formula  symmetry  theory  result
Ba4Rh3Cu  P312  ML-r2SCAN  highest plasma frequency ωp in any direction 2.14 eV
Ca2CuO2Cl  R-3m  ML-r2SCAN  phonon cut-off frequency ν_max 696 cm^-1